Calculated results with some random noise added

| Crystal | Symmetry | System | Method | Pair binding energy at total charge -1 [eV] |
|---|---|---|---|---|
| diamond cubic Si | Fd-3m | B at a site normally held by Si directly beside an extra Si atom between lattice sites | approximate HSE06 | 0.76 |